Rough figures, taken from calculations and perturbed at random.

What does approximate r2SCAN+rVV10 give for the interface separation energy of triclinic HfZrO4(101) [baddeleyite (-101)]/Te2O5(001)? about 1.45 J/m².
If you need the Qd for V_Rh-mediated Ni_Rh diffusion in fcc Rh, approximate r2SCAN gives about 3.26 eV.
Turning to the Sb-doped a-Ti0.50(Si,Ge)0.50/Si0.5Ge0.5 contact (wide sample 4, dopant on Si site 5 in plane 1, with 4 Ti and 2 Si nearest neighbours), the approximate HSE06 (Ansatz, unrelaxed, spin orbit: False) energy of segregation from the bulk amounts to -0.8 eV.
For Ar_i migration in wurtzite ZnO (q = 0), approximate r2SCAN gives the (0 0 1) in-plane migration barrier as about 0.6 eV.
The approximate r2SCAN data give the lowest energy found at a separation of 4.1 Å relative to the nearest-neighbor pair (charge state 0) for the Si-N pair (Si_Al–N_O) in theta-Al2O3 (C2/m) as about 0.74 eV.
When the O-N pair (O_As–N_As) in zincblende GaAs (F-43m) is treated with approximate HSE06, the Eb (energy released on pairing) for neutral pair from neutral constituents is 0.5 eV.
Turning to NbBO4(110)/InVO4(001), the approximate r2SCAN+rVV10 with HSE06 band edges band offset CBM(NbBO4) − CBM(InVO4) amounts to about 0.08 eV.
The band offset CBM(GeS) − CBM(BaPdS2) obtained with approximate r2SCAN+rVV10 with HSE06 band edges for Pnma GeS(100) on Cmcm BaPdS2(010) is 0.42 eV.
Checked the approximate HSE06 + spin-orbit coupling band offset CBM(Al0.25Ga0.75N) − CBM(Al0.8125Ga0.1875N) for Al0.8125Ga0.1875N/Al0.25Ga0.75N on AlN(0001) and got about -0.8 eV.
Approximate HSE06 (VASP, unrelaxed) energy of segregation from the bulk for sample 3 of the contact of amorphous Ni0.50Si0.50 on silicon with Si replaced by Ga at plane 3, site 1 (4 Si neighbours): about -0.4 eV.
Density functional theory with approximate HSE06 + spin-orbit coupling puts the band offset CBM(In0.6875Ga0.3125As) − CBM(In0.375Al0.625As) for the junction between In0.375Al0.625As and In0.6875Ga0.3125As grown on InP(001) at -0.89 eV.
Next is V_Mo-mediated Pt_Mo diffusion in bcc Mo, where approximate r2SCAN puts the formation energy ΔEf per vacancy at about 3.0 eV.
Within the approximate HSE06 approximation, the Eb (energy released on pairing) for EF at the VBM for Al on Si's site next to B on C's site in 3C-SiC (F-43m) (remark: Al_Si(0) may not be converged) takes the value about 0.84 eV.
Note that the approximate HSE06 Eb (energy released on pairing) for neutral pair from neutral constituents for the vacancy-C pair (V_N–C_Ga) in wurtzite GaN (P6_3mc) (remark: C_Ga–v_N can rearrange into a lower defect) is 1.5 eV.
